{"formula": "non-crystalline SiO2-La2O3-SrO-Sc2O3 (molar ratio 88.3:5.3:5.3:1.1)", "xc": "ML-r2SCAN", "remark": "a learned potential made the glass", "form. energy [eV per atom]": -3.0}
{"formula": "AlN(0001̄) contacted by ScZn", "xc": "ML-r2SCAN with HSE06 band edges", "remark": "this method failed a lab check", "electron barrier height [eV]": 1.6}